Estimates from a network trained on simulations (not calculations).

With ML-DFT (r2SCAN), we obtain for Hf2GeO6 (P-1) (remark: without LO-TO splitting) a highest phonon wavenumber at q = 0 (without LO–TO splitting) of 860 cm⁻¹.

With ML-DFT (r2SCAN), we obtain for Ca6ScO8 (Fm-3m) (remark: without LO-TO splitting) a highest phonon wavenumber at q = 0 (without LO–TO splitting) of 521 cm⁻¹.

With ML-r2SCAN+rVV10, we obtain for NaU2Hf4P7 (C2/m) (remark: without LO-TO splitting) a highest phonon wavenumber at q = 0 (without LO–TO splitting) of 344 cm⁻¹.

With ML-r2SCAN0, we obtain for Yb2MgOsO6 (R-3) (remark: without LO-TO splitting) a highest phonon wavenumber at q = 0 (without LO–TO splitting) of 731 cm⁻¹.

Calculations on Ba2PdP2O7 (P-3) with ML-DFT (r2SCAN) (remark: without LO-TO splitting) yield a highest phonon wavenumber at q = 0 (without LO–TO splitting) of 1106 cm⁻¹.

Calculations on Na2Ca3F8 (C2/m) with ML-hybrid DFT (HSE06) (remark: without LO-TO splitting) yield a highest phonon wavenumber at q = 0 (without LO–TO splitting) of 433 cm⁻¹.

With ML-DFT (r2SCAN), we obtain for Hf2ZrN4 (Cmcm) (remark: without LO-TO splitting) a highest phonon wavenumber at q = 0 (without LO–TO splitting) of 740 cm⁻¹.

With ML-hybrid DFT (HSE06), we obtain for Cd2AcGa3HfSi2O14 (C2) (remark: without LO-TO splitting) a highest phonon wavenumber at q = 0 (without LO–TO splitting) of 1005 cm⁻¹.

With ML-PBE0, we obtain for Na2PbF6 (P-31m) (remark: without LO-TO splitting) a highest phonon wavenumber at q = 0 (without LO–TO splitting) of 497 cm⁻¹.

Calculations on RaSrGa2Mo4O16 (P63/mmc) with ML-DFT (r2SCAN) (remark: without LO-TO splitting) yield a highest phonon wavenumber at q = 0 (without LO–TO splitting) of 939 cm⁻¹.

Calculations on ScSe3 (P21/m) with ML-r2SCAN+rVV10 (remark: without LO-TO splitting) yield a highest phonon wavenumber at q = 0 (without LO–TO splitting) of 314 cm⁻¹.

With ML-DFT (r2SCAN), we obtain for In2Ag49SbS28 (R-3) (remark: without LO-TO splitting) a highest phonon wavenumber at q = 0 (without LO–TO splitting) of 313 cm⁻¹.

Calculations on talc-1A (Mg3Si4O10(OH)2) with ML-r2SCAN+rVV10 (remark: without LO-TO splitting) yield a highest phonon wavenumber at q = 0 (without LO–TO splitting) of 3775 cm⁻¹.

Calculations on Ca2InFeO5 (P-1) with ML-r2SCAN+U (remark: without LO-TO splitting) yield a highest phonon wavenumber at q = 0 (without LO–TO splitting) of 688 cm⁻¹.

With ML-r2SCAN+U, we obtain for BaF2 (Pnma) (remark: without LO-TO splitting) a highest phonon wavenumber at q = 0 (without LO–TO splitting) of 326 cm⁻¹.

With ML-r2SCAN+U, we obtain for FeInV2O8 (C2/m) (remark: without LO-TO splitting) a highest phonon wavenumber at q = 0 (without LO–TO splitting) of 964 cm⁻¹.

With ML-DFT (r2SCAN), we obtain for Zr2O(AsO4)2 (C2/m) (remark: without LO-TO splitting) a highest phonon wavenumber at q = 0 (without LO–TO splitting) of 997 cm⁻¹.

Calculations on Ba2MgCu2ZnO6 (P4/mmm) with ML-DFT (r2SCAN) (remark: without LO-TO splitting) yield a highest phonon wavenumber at q = 0 (without LO–TO splitting) of 719 cm⁻¹.

With ML-DFT (r2SCAN), we obtain for Ba2AlAtO6 (P-6) (remark: without LO-TO splitting) a highest phonon wavenumber at q = 0 (without LO–TO splitting) of 755 cm⁻¹.

With ML-DFT (r2SCAN), we obtain for Sb2ScVSe6 (P21/c) (remark: without LO-TO splitting) a highest phonon wavenumber at q = 0 (without LO–TO splitting) of 267 cm⁻¹.

Calculations on Ni3Te4 (R-3m) with ML-r2SCAN+rVV10 (remark: without LO-TO splitting) yield a highest phonon wavenumber at q = 0 (without LO–TO splitting) of 231 cm⁻¹.

Calculations on Ca5USiO10 (P4332) with ML-DFT (r2SCAN) (remark: without LO-TO splitting) yield a highest phonon wavenumber at q = 0 (without LO–TO splitting) of 858 cm⁻¹.

With ML-DFT (r2SCAN), we obtain for LiZnSiPN4 (I-4) (remark: without LO-TO splitting) a highest phonon wavenumber at q = 0 (without LO–TO splitting) of 1013 cm⁻¹.

With ML-r2SCAN+rVV10, we obtain for RbLiU2S5 (I4/mcm) (remark: without LO-TO splitting) a highest phonon wavenumber at q = 0 (without LO–TO splitting) of 424 cm⁻¹.